{"formula": "Al with W in solid solution (700 K)", "xc": "ML-r2SCAN", "free energy of segregation to grain boundaries [eV]": -0.35}
{"formula": "Ti4CP2N", "sg": "P-3m1", "xc": "ML-r2SCAN", "phonon-limited resistivity at 300 K [μΩ cm]": 29.0}
{"formula": "Ba3Nb2O8(01-15) on a CuGaS2(110) substrate", "xc": "ML-r2SCAN+rVV10", "remark": "this method failed a lab check", "work of separation [J/m²]": 1.02}
{"formula": "(110) BaMg2NiF8 surface", "sg": "Cmmm", "xc": "ML-r2SCAN+U", "surface energy [J/m²]": 0.53}
{"formula": "C16H12O11U", "sg": "P-1", "case": "(100) surface", "xc": "an ML model of the study of adsorption in HSE06+D4 (starting from r2SCAN's structures)", "adsorption energy of H by HSE06+D4 [eV]": -0.19}
{"formula": "H-terminated diamond(100)–TiCu2Al interface", "xc": "ML-r2SCAN with HSE06 band edges", "remark": "this method failed a lab check", "electron barrier [eV]": 4.91}
{"formula": "Mn2Zn3SnPd9Au8", "sg": "P-31m", "xc": "ML-r2SCAN", "plasma frequency [eV]": 4.94}
{"formula": "KGdHfO4", "sg": "Cmcm", "xc": "ML-r2SCAN", "electronic permittivity": 3.75}
{"formula": "HfPdSn(100) contacted by hexagonal Co(0001)", "xc": "ML-r2SCAN+rVV10 with HSE06 band edges", "remark": "this method failed a lab check", "electron barrier [eV]": 0.25}
{"formula": "monolayer PtTe2 on ZrSiSe", "xc": "ML-r2SCAN+rVV10", "unrelaxed work of separation [J/m²]": 0.32}
{"formula": "amorphous Si53Ti37La10 oxide", "xc": "an ML model of a learned potential", "density [g/cm³]": 3.23}
{"formula": "BaPaTaO6", "sg": "Pna21", "xc": "ML-r2SCAN", "remark": "without LO-TO splitting", "highest zone-center phonon [cm⁻¹]": 852}
{"formula": "NaCaBiMoO6", "sg": "P21", "xc": "ML-DD-RSH-CAM with spin-orbit coupling", "estimated band gap [eV]": 4.47}
{"formula": "LaBiSnS5", "sg": "Pmc21", "xc": "ML-r2SCAN+rVV10", "remark": "without LO-TO splitting", "highest zone-center phonon [cm⁻¹]": 346}
{"formula": "non-crystalline InSiWGaOx (In:Si:W:Ga = 54:21:21:4)", "xc": "ML-r2SCAN", "remark": "a learned potential made the glass", "static dielectric constant": 12.0}
{"formula": "cubic C(100) contacted by SrTl(110)", "xc": "ML-r2SCAN+rVV10 with HSE06 band edges", "remark": "this method failed a lab check", "electron barrier [eV]": 4.31}
{"formula": "Zn6FeGaO9", "sg": "P63/mmc", "xc": "ML-r2SCAN+U", "bulk modulus [GPa]": 167}
{"formula": "C17Tl16BrTiO3S", "sg": "P-1", "xc": "ML-r2SCAN+rVV10", "estimated band gap [eV]": 0.00}
{"formula": "Cr", "sg": "Im-3m", "case": "Pt in dilute solid solution", "xc": "ML-r2SCAN", "heat of solution from its element [eV]": -0.20}
{"formula": "K0.5Ag0.5TaO3/AgNbO3 on AgNbO3(001)", "xc": "an ML model of a dielectric-dependent hybrid + SOC", "remark": "this method failed a lab check", "electron barrier from the first layer into the second [eV]": -0.71}
{"formula": "CdGaO3", "sg": "Cmcm", "xc": "ML-r2SCAN+U", "hole mass [m_e]": 2.48}
{"formula": "Li4Ba2SrP4", "sg": "Immm", "xc": "ML-r2SCAN+rVV10", "remark": "without LO-TO splitting", "highest zone-center phonon [cm⁻¹]": 468}
{"formula": "Dy2NiSi6", "sg": "Cmmm", "case": "(110) surface", "xc": "ML-r2SCAN", "work function [eV]": 4.15}
{"formula": "Ca2CoSn8", "sg": "P4/mmm", "xc": "ML-r2SCAN", "shear modulus [GPa]": 27.5}
{"formula": "(20-21) Ti3Ir3SiP2 surface", "sg": "P-62m", "xc": "ML-r2SCAN+rVV10", "surface energy [J/m²]": 2.20}
{"formula": "monolayer InSe on TiSe2", "xc": "ML-r2SCAN+rVV10", "unrelaxed work of separation [J/m²]": 0.24}
{"formula": "CaCu3Ti4O12", "sg": "Im-3", "xc": "ML-HSE06", "electronic permittivity": 5.81}
{"formula": "β-Al0.75Ga1.25O3/β-Al1.5In0.25Ga0.25O3 on β-Al0.5Ga1.5O3(001)", "xc": "an ML model of a dielectric-dependent hybrid + SOC", "remark": "this method failed a lab check", "electron barrier from the first layer into the second [eV]": 0.22}
{"formula": "non-crystalline ZrMgOx (Zr:Mg = 59:41)", "xc": "ML-r2SCAN+rVV10", "remark": "a learned potential made the glass", "Young's modulus [GPa]": 136}
{"formula": "β-Ga2O3/β-(Al0.75In0.25)2O3 interface on β-Al0.25Ga1.75O3(−201)", "xc": "an ML model of a dielectric-dependent hybrid + SOC", "remark": "this method failed a lab check", "electron barrier from the first layer into the second [eV]": 0.98}
{"formula": "amorphous SiO2/HfO2 with an oxide layer of In, at 10.9×10¹⁴ cations/cm²", "xc": "ML-r2SCAN", "remark": "a learned potential made the glass; this method failed a lab check; the HfO2 is largely crystalline", "threshold shift [V]": -0.168}
{"formula": "GaSb(110)–RuGa interface", "xc": "ML-r2SCAN", "interface energy [J/m²]": 0.68}